Predictions of a model fitted to DFT for known or invented materials

Calculations on amorphous Sn36Zn35Ge23In6 oxide with ML-r2SCAN+rVV10 (remark: a learned potential made the glass) yield a formation energy of -1.7 eV/atom.

Calculations on amorphous Sb0.66Se0.34 with ML-r2SCAN+rVV10 (remark: a learned potential made the glass) yield a formation energy of 0.0 eV/atom.

With ML-r2SCAN+rVV10, we obtain for amorphous Te0.58S0.32In0.1 (remark: a learned potential made the glass) a formation energy of -0.1 eV/atom.

Calculations on amorphous La0.45Mg0.32W0.23O1.69 with ML-r2SCAN+rVV10 (remark: a learned potential made the glass) yield a formation energy of -3.1 eV/atom.

Calculations on amorphous Ge28As4Se41Te27 with ML-r2SCAN+rVV10 (remark: a learned potential made the glass) yield a formation energy of -0.1 eV/atom.

Calculations on amorphous tellurium-selenium (10 at.% Te and 90 at.% Se) with ML-r2SCAN+rVV10 (remark: a learned potential made the glass) yield a formation energy of 0.1 eV/atom.

Calculations on amorphous Si0.62B0.15Al0.14Ti0.09O1.86 with ML-r2SCAN+rVV10 (remark: a learned potential made the glass) yield a formation energy of -2.9 eV/atom.

With ML-r2SCAN+rVV10, we obtain for amorphous As0.42Te0.33Ge0.25 (remark: a learned potential made the glass) a formation energy of 0.1 eV/atom.